amorphous Tm0.9Nb0.1O1.6 on top of GaN by ML-r2SCAN with hybrid band edges (remark: a learned potential made the glass; this method failed a lab check; 4f levels left out) -> conduction-band offset ΔE_c (insulator relative to the semiconductor) 1.38 eV